Surrogate-model predictions

Calculations on Sc at a site normally held by Hf immediately neighbouring one S atom in place of a host O atom in polar orthorhombic HfO2 with ML-predicted HSE06 yield a binding energy of the complex formed via S_O(+6) + Sc_Hf(-1) → S_O–Sc_Hf(+5) of 1.87 eV. With estimated HSE06, we obtain for Si substituting for Ga next to Cu at a site normally held by Ga in wurtzite GaN a complex binding energy with E_F at the conduction band's bottom of 1.02 eV. Calculations on fluorine replacing a carbon atom next to a silicon atom at an interstitial site in 4H-SiC with ML-HSE06 yield a neutral complex dissociation energy of 4.77 eV.